Neural-network predictions for materials that may not exist (not simulated directly).

ML-r2SCAN+rVV10 run on La4Pt2Se (space group R-3m) finished: colour CIELAB (L*) = 64.2